Estimated by a model fitted to DFT

Pm-3m CoGa(110) on Fm-3m Au(111) by ML-r2SCAN+rVV10 → interface separation energy 2.6 J/m^2
P6₂22 niobium digermanide (101̄1) deposited on Pnma TlAgTe (100) by ML-r2SCAN+rVV10 (remark: this method failed a lab check: work of separation) → interface separation energy 0.99 J/m^2
Pnma PdSi(111) on I4/mmm TaNi2(001) by ML-r2SCAN+rVV10 → interface separation energy 4.04 J/m^2
P6₃22 nickel nitride (0001) deposited on P3₁21 barium zincate (0001) by ML-r2SCAN+rVV10 (remark: this method failed a lab check: work of separation) → interface separation energy 1.03 J/m^2
Fm3̄m zirconia (110) deposited on I4̄2d silica (110) by ML-r2SCAN+rVV10 → interface separation energy 2.36 J/m^2
P3121 Te(10-10) on P212121 Ag2SiO3(011) by ML-r2SCAN+rVV10 → interface separation energy 0.93 J/m^2
Fm3̄m lithium bromide (100) deposited on Pnma lanthanum rhodate (001) by ML-r2SCAN+rVV10 → interface separation energy 0.95 J/m^2
Im-3m Cs(100) on Pm-3m TbZn(100) by ML-r2SCAN+rVV10 → interface separation energy 0.7 J/m^2
P6₃/mcm pentatitanium trisilicide (101̄0) deposited on I4/mmm zirconium dihydride (101) by ML-r2SCAN+rVV10 → interface separation energy 3.09 J/m^2
Pnma titanium monoboride (001) deposited on P6₃/mcm pentatitanium trisilicide (101̄0) by ML-r2SCAN+rVV10 → interface separation energy 4.72 J/m^2
P4̄m2 Ga₂AsP (100) [zincblende (110)] deposited on P4₁2₁2 silica (100) by ML-r2SCAN+rVV10 → interface separation energy 1.63 J/m^2
Fm3̄m silver (111) deposited on Pnma strontium hydride (001) by ML-r2SCAN+rVV10 (remark: this method failed a lab check: work of separation) → interface separation energy 0.92 J/m^2
P6₃/mmc Ti₂GaC (0001) deposited on P6₃/mmc potassium bismuthide (0001) by ML-r2SCAN+rVV10 (remark: this method failed a lab check: work of separation) → interface separation energy 0.79 J/m^2
Pm3̄m LuMg (100) deposited on Pnma dicobalt silicide (001) by ML-r2SCAN+rVV10 → interface separation energy 4.32 J/m^2
R3̄m PdCoO₂ (011̄2) deposited on R3̄ barium hexafluorostannate (112̄0) by ML-r2SCAN+rVV10 (remark: this method failed a lab check: work of separation) → interface separation energy 0.6 J/m^2
Pm-3m MgAu(111) on P-3m1 PdTe2(0001) by ML-r2SCAN+rVV10 → interface separation energy 1.28 J/m^2
P3̄m1 SrMg₂As₂ (0001) deposited on R3̄m KTbS₂ (101̄1) by ML-r2SCAN+rVV10 → interface separation energy 0.56 J/m^2
scandium (0001)/molybdenum disilicide (001) by ML-r2SCAN+rVV10 (remark: this method has passed no lab check, and failed one on pairs that react) → work of interfacial separation per unit area 3.9 J/m^2
Fm3̄m thorium mononitride (110) deposited on Pnnm chromium tetraboride (001) by ML-r2SCAN+rVV10 → interface separation energy 2.59 J/m^2
Fm3̄m aluminum (111) deposited on R3̄m Bi₂Te₂Se (0001) by ML-r2SCAN+rVV10 (remark: this method failed a lab check: work of separation) → interface separation energy 0.47 J/m^2
I4/mcm pentamolybdenum trisilicide (110) deposited on I4/mcm titanium diantimonide (110) by ML-r2SCAN+rVV10 → interface separation energy 2.59 J/m^2
I4̄3d Sc₄C₃ (110) deposited on Pnma Sr₃SiO (100) by ML-r2SCAN+rVV10 → interface separation energy 1.86 J/m^2
calcium (111)/β-gallia-type alumina (100) by ML-r2SCAN+rVV10 (remark: this method failed a lab check: a work of adhesion's change between two substrates) → work of interfacial separation per unit area 0.45 J/m^2
Fd-3m YRh2(100) on P-42m AgIn5Se8(001) by ML-r2SCAN+rVV10 (remark: this method failed a lab check: work of separation) → interface separation energy 2.12 J/m^2